## YTa3S6 [P6_322], temperature: 300
ML-r²SCAN results
isotope-pure κph at room temperature, averaged over directions (BTE, r2SCAN): 15.2 W/(m·K)

## MgTiNiMoO6 [P2/m]
ML-r2SCAN+rVV10 results
K0: 189 GPa

## BiRhO3 [Cm]
ML-r²SCAN results
clamped-ion permittivity ε∞ computed with the r2SCAN functional: 10.1

## MgHf2O3 [Pnma], (010) surface plane
ML-RPBE results
RPBE adsorption energy of O: -2.23 eV

## Mo3O4(PO4)3 [R3]
ML-r2SCAN+U results
K0: 49.8 GPa

## LiCa2In [Fm-3m], (111) surface plane
ML-r²SCAN results
specific surface energy: 0.65 J m-2

## a-Al2O3 with a largely disordered Ti3Ni metal gate, with 2 interfacial O atoms per nm²
ML-r²SCAN results
remark: a learned potential made the glass; this method failed a lab check
effective metal work function: 3.71 eV

## Hf2Ni/Ga2AsSb(001) Schottky contact
ML-r2SCAN with HSE06 band edges results
remark: this method failed a lab check
Schottky barrier Φn: 0.06 eV